Estimated by a model fitted to DFT

cubic Mg₂Ge(110)/cubic C(111) by ML-r2SCAN+rVV10 => ideal work of separation (W_sep) 3.01 J m-2